Predictions of a model fitted to DFT for real and hypothetical materials (not first-principles results)

| Compound | Symmetry | Case | Method | Remark | Result |
|---|---|---|---|---|---|
| a-SiO$_{2}$ with a Mn$_{3}$Pd overlayer | - | - | ML-r2SCAN | a learned potential made the glass; this method failed a lab check | effective work function 4.4 eV |
| GaIn$_{3}$Sb$_{4}$ | P$\bar{4}$3m | antimony vacancy (v$_{\mathrm{Sb}}$) diffusion, ion charge: -3, path: the easiest | ML-r²SCAN+rVV10 on a learned potential's paths | - | migration energy 1.6 eV |